Approximate values from a learned model for materials that may not exist (not first-principles results)

Calculations on Mn_In in Al1 In1 O4 Zn1 in Cmcm, no. 63 (in the growth that favours it most) with ML-r2SCAN with HSE06 band edges (remark: further charges may be stable) yield a formation energy with Fermi level at valence band top (charge 0) of 0.49 eV.
Calculations on H_i in TiSi2-type RuAl2 (in the growth that favours it most) with ML-r2SCAN with HSE06 band edges (remark: further charges may be stable) yield a formation energy with Fermi level at valence band top (charge 0) of 2.02 eV.
With ML-r2SCAN+rVV10 with HSE06 band edges, we obtain for Sn_Sb in sodium antimonide (Na3Sb) in P63/mmc, no. 194 (in the growth that favours it most) (remark: further charges may be stable) a formation energy with Fermi level at valence band top (charge 0) of 0.58 eV.
Calculations on interstitial Li in PoO2 in Fm-3m (in the growth that favours it most) with ML-r2SCAN with HSE06 band edges (remark: further charges may be stable) yield a formation energy with Fermi level at valence band top (charge 0) of 2.19 eV.
With ML-r2SCAN with HSE06 band edges, we obtain for O_F in F6 Ni1 Sr1 in R-3m, no. 166 (in the growth that favours it most) (remark: further charges may be stable) a formation energy with Fermi level at valence band top (charge 0) of 2.74 eV.
Calculations on Al on Mg's site in BaMg2N2 in P-3m1 (in the growth that favours it most) with ML-r2SCAN with HSE06 band edges (remark: further charges may be stable) yield a formation energy with Fermi level at valence band top (charge 0) of 1.34 eV.
With ML-r2SCAN with HSE06 band edges, we obtain for Cu on Mg's site in Mg2Sb2O7 in C2/m (in the growth that favours it most) (remark: further charges may be stable) a formation energy with Fermi level at valence band top (charge 0) of 0.53 eV.
With ML-r2SCAN with HSE06 band edges, we obtain for Mo on Ga's site in GaAlP2 in P-4m2 (in the growth that favours it most) (remark: further charges may be stable) a formation energy with Fermi level at valence band top (charge 0) of 2.26 eV.
Calculations on O vacancy in RbNbO3 in C2/m (in the growth that favours it most) with ML-r2SCAN with HSE06 band edges (remark: further charges may be stable) yield a formation energy with Fermi level at valence band top (charge 0) of 1.53 eV.
With ML-r2SCAN with HSE06 band edges, we obtain for Al_Be in beryllium sulphide (BeS) in P3m1, no. 156 (in the growth that favours it most) (remark: further charges may be stable) a formation energy with Fermi level at valence band top (charge 0) of 2.16 eV.
Calculations on V_F in F9 Nb1 Se1 in R3, no. 146 (in the growth that favours it most) with ML-r2SCAN with HSE06 band edges (remark: further charges may be stable) yield a formation energy with Fermi level at valence band top (charge 0) of 1.39 eV.
With ML-r2SCAN+rVV10 with HSE06 band edges, we obtain for Br_Se in platinum diselenide (PtSe2) in P-3m1, no. 164 (in the growth that favours it most) (remark: further charges may be stable) a formation energy with Fermi level at valence band top (charge 0) of 1.71 eV.
With ML-r2SCAN with HSE06 band edges, we obtain for P_S in Cu1 P1 S1 Sn1 in R3m, no. 160 (in the growth that favours it most) (remark: further charges may be stable) a formation energy with Fermi level at valence band top (charge 0) of 1.01 eV.
With ML-r2SCAN with HSE06 band edges, we obtain for F_O in La2 O5 Pd2 in P42/m, no. 84 (in the growth that favours it most) (remark: further charges may be stable) a formation energy with Fermi level at valence band top (charge 0) of 1.86 eV.
Calculations on V_S in Cd1 Cu2 S3 Se1 Si1 in Cm, no. 8 (in the growth that favours it most) with ML-r2SCAN with HSE06 band edges (remark: further charges may be stable) yield a formation energy with Fermi level at valence band top (charge 0) of 1.71 eV.
With ML-r2SCAN with HSE06 band edges, we obtain for Al_Si in Ag4 Be1 Mg1 S8 Si1 Sn1 in I-4, no. 82 (in the growth that favours it most) (remark: further charges may be stable) a formation energy with Fermi level at valence band top (charge 0) of 1.09 eV.
Calculations on F on O's site in NbO2 in I41/a (in the growth that favours it most) with ML-r2SCAN with HSE06 band edges (remark: further charges may be stable) yield a formation energy with Fermi level at valence band top (charge 0) of 0.81 eV.
With ML-r2SCAN with HSE06 band edges, we obtain for Zr_Hf in Hf3 O8 Si1 in P-1, no. 2 (in the growth that favours it most) (remark: further charges may be stable) a formation energy with Fermi level at valence band top (charge 0) of 0.21 eV.
With ML-r2SCAN with HSE06 band edges, we obtain for Si_As in As1 Au1 Ge1 in C2, no. 5 (in the growth that favours it most) (remark: further charges may be stable) a formation energy with Fermi level at valence band top (charge 0) of 0.69 eV.
With ML-r2SCAN with HSE06 band edges, we obtain for C_Bi in Bi1 Ga1 Pt2 Zr2 in I-42d, no. 122 (in the growth that favours it most) (remark: further charges may be stable) a formation energy with Fermi level at valence band top (charge 0) of 5.76 eV.
With ML-r2SCAN+rVV10 with HSE06 band edges, we obtain for Se_P in ordered GaP0.5As0.5 in P-4m2, no. 115 (in the growth that favours it most) (remark: further charges may be stable) a formation energy with Fermi level at valence band top (charge 0) of 1.34 eV.
With ML-r2SCAN+rVV10 with HSE06 band edges, we obtain for Cl_O in leiteite (zinc metaarsenite) (in the growth that favours it most) (remark: further charges may be stable) a formation energy with Fermi level at valence band top (charge 0) of 2.23 eV.
Calculations on N on S's site in Nb2S9 in P-1 (in the growth that favours it most) with ML-r2SCAN+rVV10 with HSE06 band edges (remark: further charges may be stable) yield a formation energy with Fermi level at valence band top (charge 0) of 2.47 eV.
With ML-r2SCAN with HSE06 band edges, we obtain for H_i in strontium cyanamide (SrCN2) in R-3m, no. 166 (in the growth that favours it most) (remark: further charges may be stable) a formation energy with Fermi level at valence band top (charge 0) of 2.69 eV.